Rough figures, taken from calculations and perturbed at random

approximate HSE06 predicts that the O-O pair (O<sub>i</sub>–O<sub>i</sub>) in HfO<sub>2</sub> [Pca2<sub>1</sub>, orthorhombic] has an ε(0/-2) − E<sub>v</sub> of 2.72 eV.

approximate HSE06 predicts that a Ga monovacancy (VGa) in monoclinic Ga<sub>2</sub>O<sub>3</sub> (remark: v_Ga(+1) can rearrange into a lower defect; the host may rearrange around v_Ga(+1); v_Ga can rearrange into a lower defect) has an ε(+1/-1) − E<sub>v</sub> of 1.75 eV.